Estimates, from a fitted model

Columns: ML-estimated average volume per atom [Å³/atom]; ML-estimated elastic modulus [GPa]; ML-estimated energy of formation [eV per atom]; ML-estimated polycrystalline shear modulus [GPa]; ML-estimated characteristic Debye temperature [K]
CsN<sub>5</sub>S: 19.07 18 0.14 7.1 188
CrSc<sub>2</sub>SbO<sub>7</sub>: 10.94 260 -2.9 103 631
Ni<sub>2</sub>YCa<sub>2</sub>TlO<sub>7</sub>: 12.17 160 -2.3 64 405
YbPPd: 17.37 120 -1.2 43.1 236
monoclinic FeRbC<sub>3</sub>N<sub>3</sub> (P2<sub>1</sub>/c): 16.62 48 -0.12 19.3 302
Sn<sub>17</sub>Ce<sub>2</sub>: 26.7 58 -0.30 21.3 187
Zn<sub>0.81</sub>Cu<sub>0.19</sub>O: 11.57 110 -1.6 40.1 400
LiCr2Cl5: 20.9 32 -1.6 12.3 239
Sr<sub>5</sub>P<sub>3</sub>H: 26.6 66 -1.1 27.4 278
Lu0.33Pr0.67: 32.6 47 -0.09 18.3 159
NiSAu<sub>2</sub>: 15.84 74 -0.12 26.7 169
LiH<sub>4</sub>SeC<sub>4</sub>O<sub>6</sub>F<sub>3</sub>: 11.14 21 -1.2 8.3 268
CaBr<sub>2</sub>O<sub>6</sub>: 15.42 44 -0.78 17.4 280
Fe<sub>2</sub>Cu<sub>2</sub>Sr<sub>3</sub>O<sub>5</sub>S<sub>2</sub>: 14.62 120 -2.0 46.4 365
ZnNd<sub>2</sub>SrO<sub>5</sub>: 14.07 160 -3.2 65 401
GaNdRb<sub>2</sub>Si<sub>4</sub>O<sub>12</sub>: 15.07 100 -3.0 37.9 433
monoclinic Gd<sub>2</sub>S<sub>4</sub>O<sub>11</sub> (C2/c): 14.25 51 -2.2 20.5 301
CoRb<sub>2</sub>Se<sub>2</sub>: 31.7 24 -1.0 9.0 158
Tm<sub>3</sub>Pr<sub>2</sub>Ce<sub>3</sub>S<sub>9</sub>Se<sub>3</sub>: 24.4 90 -2.3 33.9 266
Hf<sub>0.9</sub>Ti<sub>0.1</sub>: 21.9 130 -0.05 51 229
AgFeZr<sub>2</sub>F<sub>11</sub>: 14.99 53 -3.3 20.8 292
rhombohedral NiZnLa<sub>2</sub>O<sub>6</sub> (R-3): 11.67 150 -2.6 57 389
CuK<sub>2</sub>O<sub>2</sub>: 18.23 51 -1.3 18.8 298
Ag<sub>3</sub>K<sub>7</sub>TeI<sub>14</sub>: 40.2 15 -1.0 5.8 115